# Neural-network predictions for known or invented materials (not calculations)

With ML-r2SCAN, we obtain for rhombohedral La<sub>21</sub>CoN<sub>8</sub> (R-3c, rhombohedral) an electrical resistivity at 300 K of 211 μΩ cm.
With ML-r2SCAN+rVV10, we obtain for trigonal HfSeTe (P3m1, trigonal) an isotopically pure average lattice thermal conductivity at 300 K (r2SCAN, BTE) of 6.8 W m-1 K-1.
Calculations on the (101) surface of tetragonal LaRhPtAs<sub>2</sub> (P4/nmm, tetragonal) with an ML model of the study of adsorption in HSE06 (starting from r2SCAN's structures) yield a HSE06-calculated hydrogen adsorption energy ΔE_H of -0.42 eV.
Calculations on glassy Se<sub>67</sub>Ba<sub>22</sub>Sb<sub>7</sub>Te<sub>4</sub> with ML-r2SCAN+rVV10 (remark: a learned potential made the glass) yield a Young's modulus of 22.1 GPa.
Calculations on Ru<sub>4</sub>Si<sub>3</sub> (001) [Pnma] on a cesium lead bromide (100) [Pm-3m] substrate with ML-r2SCAN+rVV10 with HSE06 band edges (remark: this method failed a lab check) yield an n-SBH of 0.64 eV.
Calculations on the (110) surface of SrZn2Ge2 (I4/mmm) with ML-r2SCAN yield an E<sub>vac</sub> − E<sub>F</sub> of 3.70 eV.
With ML-r2SCAN, we obtain for Y3ScGeCO2 (Fm-3) an unscreened plasma frequency of 0.91 eV.
With ML-r2SCAN, we obtain for rhombohedral Mg<sub>6</sub>Zn<sub>3</sub>CuAgPd<sub>2</sub> (R-3, rhombohedral) an estimated energy band gap of 0.00 eV.
With ML-r2SCAN, we obtain for ZrGa on CdTe(110) an interfacial energy of 0.43 J/m².
Calculations on hexagonal CaLu<sub>4</sub>Si<sub>3</sub>O<sub>13</sub> (P6<sub>3</sub>, hexagonal) with ML-r2SCAN yield an effective mass of a hole (m*<sub>h</sub>) of 5.8 m₀.
Calculations on glassy Si<sub>0.83</sub>B<sub>0.17</sub>O<sub>0.82</sub>N<sub>0.73</sub> with ML-r2SCAN+rVV10 (remark: a learned potential made the glass) yield a volumetric mass density of 2.55 g cm⁻³.
Calculations on the (10-12) surface of trigonal Zn<sub>2</sub>ZrTiN<sub>4</sub> (P3m1, trigonal) (from the bulk band edges) with ML-r2SCAN yield a valence band maximum below the vacuum level of 4.34 eV.
With ML-r2SCAN+rVV10, we obtain for the (001) surface of monoclinic Cu<sub>2</sub>C<sub>6</sub>N<sub>5</sub>H<sub>4</sub>Br (Cc, monoclinic) a surface energy per unit area of 0.26 J/m².
Calculations on orthorhombic PtWC<sub>2</sub> (Amm2, orthorhombic) with ML-r2SCAN, quasi-harmonic to first order yield an α<sub>V</sub>/3 at 300 K (r2SCAN) of 4.5 ×10⁻⁶ K⁻¹.
With ML-r2SCAN, we obtain for the (111) surface of LiRhAl2 (Fm-3m) an E<sub>vac</sub> − E<sub>F</sub> of 3.35 eV.
Calculations on Na3SrZnFeN11 (P-1) with ML-r2SCAN and HSE06 yield a static relative permittivity of 7.9.
Calculations on glassy Sr<sub>0.59</sub>Ga<sub>0.41</sub>O<sub>0.6</sub>N<sub>0.4</sub> with ML-r2SCAN (remark: a learned potential made the glass) yield an estimated band gap including tail states of 2.02 eV.
With ML-r2SCAN, we obtain for hexagonal ScGaCO (P6<sub>3</sub>mc, hexagonal) an electron effective mass of 0.78 m₀.
With ML-r2SCAN+rVV10, we obtain for the (001) surface of Ti5Ga2Ge (I4/mcm) a surface energy per unit area of 2.06 J/m².
Calculations on tetragonal CeCa₂Se₄ (I4̄2m, no. 121) with ML-HSE06+D3 yield an estimated energy band gap of 1.60 eV.
With ML-r2SCAN, we obtain for the (100) surface of RhNSe (P213) a valence band maximum below the vacuum level of 4.85 eV.
With ML-r2SCAN, we obtain for the (13-1) surface of monoclinic Sr<sub>20</sub>Nb<sub>3</sub>Co<sub>2</sub>O<sub>28</sub> (Cm, monoclinic) (from the bulk band edges) a valence band maximum below the vacuum level of 2.17 eV.
Calculations on glassy Al<sub>0.8</sub>Ge<sub>0.14</sub>B<sub>0.06</sub>O<sub>0.89</sub>N<sub>0.46</sub> with ML-r2SCAN with HSE06's shift (remark: a learned potential made the glass; this method failed a lab check) yield an estimated Tauc gap of 4.29 eV.
Calculations on manganese antimonide (10-10) [P6<sub>3</sub>/mmc] on a Th<sub>2</sub>N<sub>2</sub>Te (103) [I4/mmm] substrate with ML-r2SCAN+rVV10 with HSE06 band edges (remark: this method failed a lab check) yield an n-SBH of 1.16 eV.